Formula & Space group & Case & Theory & IP [eV] \\
\hline
tetragonal PaPuO$_{6}$ (130) & I4/m, tetragonal & - & ML-r2SCAN & 7.20 \\
C6H6ClN & P21/c & (011) surface & ML-r²SCAN+rVV10 & 5.87 \\